Estimates, from a fitted model

For each compound: ML-estimated bulk modulus [GPa]; ML-estimated volume per atom [Å³]; ML-estimated enthalpy of formation [eV/at.]; ML-estimated coefficient of thermal conductivity [W/(m K)]
Sb2Cl3 17.5 29.7 -0.73 0.79
Ir0.4Ru0.6 325 13.75 -0.02 89
Ga1.92Cu0.08S2.8 48.2 21.4 -0.99 2.75
Ba1.6758Sr0.0882H2.529I 25.9 24.2 -1.10 1.51
Sm6Ti6Cr2Ni2O29 158 11.94 -3.10 1.72
N0.294K0.686MnO2 54 14.86 -1.67 1.97
Ca2VS4Cl 40.0 22.5 -1.77 1.21
N6AlSiC4 65 15.34 -0.21 12.9